Surrogate-model predictions

[surrogate r²SCAN+rVV10] LaSe(100) [Fm-3m]/B6P(10-11) [R-3m] junction (remark: this method failed a lab check: work of separation): W_sep = 2.2 J m⁻²